Surrogate-model predictions

estimated r2SCAN+rVV10 gives monoclinic LuNbO4(110) deposited on hexagonal BeO(11-20) a work of separation per unit area of 1.1 J/m^2.

estimated r2SCAN+rVV10 predicts that monoclinic ScTaO4(010) deposited on orthorhombic Si2N2O(110) has a work of separation per unit area of 2.7 J/m^2.

estimated r2SCAN+rVV10 predicts that body-centered tetragonal In(101) deposited on cubic Cu3Au(110) has a work of separation per unit area of 2.2 J/m^2.

estimated r2SCAN+rVV10 predicts that tetragonal BiOBr(001) deposited on cubic BaO(100) has a work of separation per unit area of 0.3 J/m^2.